Machine-learning estimates for possibly hypothetical materials (not simulated directly)

When glassy BHfOx (B:Hf = 81:19) is calculated with ML-r2SCAN+rVV10 (remark: a learned potential made the glass), the density ρ is 3.5 g/cm³.
We ran ML-r2SCAN+D3 on glassy Si–As–Sb–Se–S (5 at.% Si, 16 at.% As, 14 at.% Sb, 16 at.% Se and 49 at.% S) (remark: a learned potential made the glass) and found that its E_form is -0.2 eV/atom.
We ran ML-DFT (r2SCAN) on Ni₂Rh₉Ru (space group P4/mmm, No. 123) and found that its predicted band-gap energy is 0.0 eV.
When the Br_{Se} defect in LaSe₂ (lanthanum diselenide) (space group P2₁/c, No. 14) is calculated with ML-hybrid DFT (HSE06) (remark: further charges may be stable), the (+/0) donor level above the valence band is 0.7 eV.
We ran ML-r2SCAN+rVV10 with HSE06 band edges on the Cu(111) (Fm3̄m)/PtS(101) (P4₂/mmc) interface (remark: this method failed a lab check) and found that its Ec − EF at the interface is 0.7 eV.
We ran ML-r2SCAN+rVV10 on amorphous Zn41In35Si24 oxide (remark: a learned potential made the glass) and found that its Young's modulus is 91 GPa.
We ran ML-DFT (r2SCAN) on YCu2 on Ge(111) and found that its energy per unit interface area is -0.8 J/m^2.
When glassy P-La-Y-O-N (cation ratio P:La:Y = 45:30:25, N/(N+O) = 0.31) is calculated with ML-DFT (r2SCAN) (remark: a learned potential made the glass), the E_form is -2.8 eV/atom.